Machine-learning estimates, not calculations

surrogate HSE predicts that Ti on Si's site next to interstitial Li in 4H-SiC in P63mc has an E$_{bind}$ (Ti$_{\mathrm{Si}}$′ + Li$_{\mathrm{i}}^{•}$ ⇌ (Ti$_{\mathrm{Si}}$–Li$_{\mathrm{i}}$)$^{×}$, positive if bound) of 1.14 eV. ML-predicted HSE gives a nearest-neighbor Cl$_{\mathrm{O}}$–C$_{\mathrm{O}}$ pair in rutile O$_{2}$Sn an E$_{bind}$ (C$_{\mathrm{O}}^{••••••}$ + Cl$_{\mathrm{O}}^{•}$ ⇌ (C$_{\mathrm{O}}$–Cl$_{\mathrm{O}}$)$^{•••••••}$, positive if bound) of -1.53 eV. ML-HSE predicts that a nearest-neighbor Vac$_{\mathrm{Si}}$–Al$_{\mathrm{Si}}$ pair in α-quartz O$_{2}$Si has an E$_{bind}$ (Al$_{\mathrm{Si}}$′ + Vac$_{\mathrm{Si}}$′′′ ⇌ (Al$_{\mathrm{Si}}$–Vac$_{\mathrm{Si}}$)′′′′, positive if bound) of -1.33 eV. estimated HSE predicts that a nearest-neighbor Ta$_{\mathrm{Ti}}$–Hf$_{\mathrm{Ti}}$ pair in anatase O$_{2}$Ti in No. 141 has an E$_{bind}$ (Hf$_{\mathrm{Ti}}^{×}$ + Ta$_{\mathrm{Ti}}^{•}$ ⇌ (Hf$_{\mathrm{Ti}}$–Ta$_{\mathrm{Ti}}$)$^{•}$, positive if bound) of -0.05 eV. ML-predicted HSE predicts that C on O's site next to interstitial Be in theta-Al2O3 in C2/m has an E$_{bind}$ (C$_{\mathrm{O}}^{••••}$ + Be$_{\mathrm{i}}^{••}$ ⇌ (C$_{\mathrm{O}}$–Be$_{\mathrm{i}}$)$^{••••••}$, positive if bound) of -2.81 eV. estimated HSE predicts that a nearest-neighbor P$_{\mathrm{O}}$–In$_{\mathrm{Al}}$ pair in rhombohedral AlLaO$_{3}$ in No. 167 has an E$_{bind}$ (Fermi level in the middle of the gap, positive if bound) of 0.18 eV. estimated HSE gives N on O's site next to Sn on Hf's site in HfO2 in Pca21 an E$_{bind}$ (N$_{\mathrm{O}}^{•}$ + Sn$_{\mathrm{Hf}}^{×}$ ⇌ (N$_{\mathrm{O}}$–Sn$_{\mathrm{Hf}}$)$^{•}$, positive if bound) of 0.43 eV. ML-estimated HSE gives As on N's site next to interstitial Cu in wurtzite GaN in P63mc an E$_{bind}$ (As$_{\mathrm{N}}^{×}$ + Cu$_{\mathrm{i}}^{••}$ ⇌ (As$_{\mathrm{N}}$–Cu$_{\mathrm{i}}$)$^{••}$, positive if bound) of 0.38 eV. surrogate HSE gives Cl on As's site next to Sn on Al's site in zinc-blende AlAs in F-43m an E$_{bind}$ (Cl$_{\mathrm{As}}^{×}$ + Sn$_{\mathrm{Al}}^{•}$ ⇌ (Cl$_{\mathrm{As}}$–Sn$_{\mathrm{Al}}$)$^{•}$, positive if bound) of 0.75 eV. ML-HSE gives a nearest-neighbor Te$_{\mathrm{C}}$–Be$_{\mathrm{C}}$ pair in diamond (C) an E$_{bind}$ (Be$_{\mathrm{C}}$′ + Te$_{\mathrm{C}}^{••}$ ⇌ (Be$_{\mathrm{C}}$–Te$_{\mathrm{C}}$)$^{•}$, positive if bound) of 4.53 eV. ML-predicted HSE predicts that a nearest-neighbor H$_{\mathrm{i}}$–Se$_{\mathrm{N}}$ pair in AlN has an E$_{bind}$ (neutral pair from neutral constituents, positive if bound) of 3.84 eV. ML-predicted HSE predicts that a nearest-neighbor K$_{\mathrm{i}}$–Vac$_{\mathrm{Si}}$ pair in zinc-blende GeSi (ordered alloy phase) has an E$_{bind}$ (Vac$_{\mathrm{Si}}$′ + K$_{\mathrm{i}}^{•}$ ⇌ (Vac$_{\mathrm{Si}}$–K$_{\mathrm{i}}$)$^{×}$, positive if bound) of 0.87 eV. ML-HSE gives S on O's site next to interstitial Cu in ZrSiO4 in I41/amd an E$_{bind}$ (S$_{\mathrm{O}}^{×}$ + Cu$_{\mathrm{i}}^{•}$ ⇌ (S$_{\mathrm{O}}$–Cu$_{\mathrm{i}}$)$^{•}$, positive if bound) of 0.56 eV. ML-predicted HSE gives Zr on Ge's site next to interstitial K in alpha-quartz GeO2 in P3121 an E$_{bind}$ (Zr$_{\mathrm{Ge}}^{×}$ + K$_{\mathrm{i}}^{•}$ ⇌ (Zr$_{\mathrm{Ge}}$–K$_{\mathrm{i}}$)$^{•}$, positive if bound) of 0.22 eV. surrogate HSE gives a nearest-neighbor O$_{\mathrm{i}}$–Mg$_{\mathrm{Zr}}$ pair in monoclinic O$_{2}$Zr in No. 14 an E$_{bind}$ (Mg$_{\mathrm{Zr}}$′′ + O$_{\mathrm{i}}$′′ ⇌ (Mg$_{\mathrm{Zr}}$–O$_{\mathrm{i}}$)′′′′, positive if bound) of -0.42 eV. surrogate HSE predicts that a nearest-neighbor Mg$_{\mathrm{Ga}}$–Li$_{\mathrm{Ga}}$ pair in GaSb has an E$_{bind}$ (Li$_{\mathrm{Ga}}$′′ + Mg$_{\mathrm{Ga}}$′ + h⁺ ⇌ (Li$_{\mathrm{Ga}}$–Mg$_{\mathrm{Ga}}$)′′, positive if bound) of -0.17 eV. ML-HSE predicts that a nearest-neighbor O$_{\mathrm{i}}$–Ga$_{\mathrm{Hf}}$ pair in monoclinic HfO$_{4}$Zr in No. 7 (ordered alloy phase) has an E$_{bind}$ (Ga$_{\mathrm{Hf}}^{×}$ + O$_{\mathrm{i}}^{••}$ ⇌ (Ga$_{\mathrm{Hf}}$–O$_{\mathrm{i}}$)$^{••}$, positive if bound) of 0.95 eV. ML-estimated HSE predicts that Cu on B's site next to interstitial F in cubic BAs in F-43m has an E$_{bind}$ (Cu$_{\mathrm{B}}$′′ + F$_{\mathrm{i}}$′ ⇌ (Cu$_{\mathrm{B}}$–F$_{\mathrm{i}}$)′′′, positive if bound) of -0.6 eV. ML-HSE predicts that Mg on Mo's site next to N on S's site in 2H-MoS2 in P63/mmc has an E$_{bind}$ (Mg$_{\mathrm{Mo}}^{×}$ + N$_{\mathrm{S}}^{×}$ ⇌ (Mg$_{\mathrm{Mo}}$–N$_{\mathrm{S}}$)$^{×}$, positive if bound) of 0.7 eV. ML-estimated HSE gives Cu on Zn's site next to a vacancy of Zn in zinc-blende ZnSe in F-43m an E$_{bind}$ (Cu$_{\mathrm{Zn}}$′ + Vac$_{\mathrm{Zn}}^{×}$ ⇌ (Cu$_{\mathrm{Zn}}$–Vac$_{\mathrm{Zn}}$)′, positive if bound) of 0.38 eV. ML-predicted HSE gives a nearest-neighbor H$_{\mathrm{i}}$–In$_{\mathrm{Si}}$ pair in hafnon (HfO$_{4}$Si) an E$_{bind}$ (neutral pair from neutral constituents, positive if bound) of 6.13 eV. estimated HSE predicts that interstitial Cu next to interstitial Fe in diamond cubic Si in Fd-3m has an E$_{bind}$ (neutral pair from neutral constituents, positive if bound) of 0.42 eV. ML-predicted HSE gives Ca on Sr's site next to Se on O's site in tetragonal SrTiO3 in I4/mcm an E$_{bind}$ (Ca$_{\mathrm{Sr}}^{×}$ + Se$_{\mathrm{O}}^{••••••}$ ⇌ (Ca$_{\mathrm{Sr}}$–Se$_{\mathrm{O}}$)$^{••••••}$, positive if bound) of 0.28 eV. estimated HSE predicts that a nearest-neighbor Na$_{\mathrm{i}}$–Zr$_{\mathrm{B}}$ pair in hexagonal BN has an E$_{bind}$ (neutral pair from neutral constituents, positive if bound) of 3.05 eV.